Estimated by a model fitted to DFT

| Crystal | Theory | Remark | Work of separation [J/m²] |
|---|---|---|---|
| Pb(001) on CaSnO3(001) (orthorhombic perovskite structure) | ML-estimated r²SCAN+rVV10 | this method failed a lab check: a work of adhesion's change between two substrates | 0.7 |
| Im-3m W(111) on P63/mcm Zr5Ge3(0001) | ML-estimated r²SCAN+rVV10 | - | 5.1 |
| Ca(001) on a Ta<sub>2</sub>B(101) (CuAl2 structure) substrate | ML-estimated r²SCAN+rVV10 | this method has passed no lab check, and failed one on pairs that react | 2.4 |
| hexagonal Hf(10-10) covered by monoclinic NbAs<sub>2</sub>(20-1) | ML-estimated r²SCAN+rVV10 | - | 3.7 |
| P6/mmm YCu5(0001) on P-3m1 SiTe2(0001) | ML-estimated r²SCAN+rVV10 | - | 2 |
| orthorhombic Sr<sub>2</sub>Sn(100) covered by olivine-type BeAl<sub>2</sub>O<sub>4</sub>(101) | ML-estimated r²SCAN+rVV10 | - | 1.6 |
| cubic ScPt<sub>3</sub>(100) covered by fcc Ni(111) | ML-estimated r²SCAN+rVV10 | - | 4 |
| P4/mmm TiAlN2(001) [rock salt (100)] on Pnma Ru2Si(001) | ML-estimated r²SCAN+rVV10 | - | 3.6 |